Neural-network predictions for known or invented materials:

When Sc2IrAl in F-43m is calculated with ML-DFT (r2SCAN), the transverse sound speed is 2.66 km/s.
We ran ML-DFT (r2SCAN) on rhombohedral RaYB2O6 in #148 and found that its transverse sound speed is 2.34 km/s.
We ran ML-r2SCAN+rVV10 on tetragonal PdY2Sb4 in #115 and found that its transverse sound speed is 2.14 km/s.
When Be35ReO36 in Cm is calculated with ML-DFT (r2SCAN), the transverse sound speed is 5.85 km/s.
We ran ML-r2SCAN+U on triclinic Li2FeSeO4F3 in #2 and found that its transverse sound speed is 3.03 km/s.
When orthorhombic Co6Mn3Ba2Si4B6 in #65 is calculated with ML-DFT (r2SCAN), the transverse sound speed is 3.69 km/s.
We ran ML-r2SCAN+rVV10 on orthorhombic Au2SrGeSe4 in #23 and found that its transverse sound speed is 1.120 km/s.
We ran ML-DFT (r2SCAN) on orthorhombic Ga3Ca14Ba in #18 and found that its transverse sound speed is 2.35 km/s.